Properties predicted by machine learning (not simulated directly):

When the junction between BaZr0.25Ti0.75O3 and CaHfO3 grown on SrSnO3(001) is calculated with an ML model of a dielectric-dependent hybrid+SOC (remark: this method failed a lab check), the Ev(BaZr0.25Ti0.75O3) - Ev(CaHfO3) is 0.49 eV.